Learned estimates of DFT results for materials that may not exist (not calculations).

ML-r2SCAN meta-GGA predicts that Al1 Ni16 Rh3 Ti20 [P4/mmm] has a Poisson's coefficient ν of 0.367.